IIRC the ML-estimated direct gap of Co2Os2O7 is around 0.26 electron-volts.